KNiIO6 [P312]
functional: ML-r2SCAN
atomic volume: 14.4 A^3/atom

BaMoF7 [P21]
functional: ML-r2SCAN+U and HSE06
maximum longitudinal piezoelectric modulus e: 0.13 C/m²

Y2FeAsO7 [Imma]
functional: ML-r2SCAN+U
lowest energy among non-FM spin configurations, referenced to FM: -67 meV per magnetic atom

Mg3Ga6SiO14 [P4122]
functional: ML-r2SCAN
conduction-band polaron mass: 0.42 m_0